Machine-learning estimates, not calculations

crystal & space group & case & functional & remark & result \\
\hline
garnet YAG & - & vacancy-assisted diffusion of substitutional N on O sites, 3+ charge state & surrogate r²SCAN & - & migration barrier 1.34 eV \\
alpha-quartz SiO2 & P3221 & Mg on Si's site next to a vacancy of Si & ML-estimated HSE & shallow levels aren't counted & donor level (+1/0) above Ev 1.05 eV \\
wurtzite zinc oxide & - & vacancy-assisted diffusion of substitutional Fe on Zn sites, 1- charge state & ML-HSE & - & migration barrier 1.25 eV \\
monoclinic HfO2 & P21/c & Br on O's site next to Zr on Hf's site & estimated HSE & - & binding energy ((Br_O-Zr_Hf) (q = +3) formed from Br_O (q = +3) + Zr_Hf (q = 0), positive if bound) 0.06 eV \\